Surrogate-model predictions

We ran ML-r2SCAN+rVV10 on LiAlGe(110) with a V8N(100) overlayer (remark: this method failed a lab check: work of separation) and found that its interface separation energy is 3.37 J/m2.

We ran ML-r2SCAN+rVV10 on P42/mnm TaO2(100) on Fm-3m Ni(111) and found that its interface separation energy is 1.83 J/m2.

We ran ML-r2SCAN+rVV10 on CdAs2(110) with a PrMg(111) overlayer (remark: this method failed a lab check: work of separation) and found that its interface separation energy is 2.12 J/m2.

We ran ML-r2SCAN+rVV10 on Pm-3m MgAu(111) on Fm-3m Ca(111) and found that its interface separation energy is 2.16 J/m2.